These calculated values have been blurred a little, so none is exact

| compound | symmetry | system | theory | result |
|---|---|---|---|---|
| α-SnO | P4/nmm | vacancy–Y defect pair (VSn–YSn) | approximate HSE | binding energy Eb (neutral pair from neutral constituents, energy released on pairing) 1.55 eV |
| GaN | - | Si–C defect pair (SiGa–CN) | approximate HSE | binding energy Eb ((C_N–Si_Ga)^0 formed from C_N^1- + Si_Ga^1+, energy released on pairing) 0.92 eV |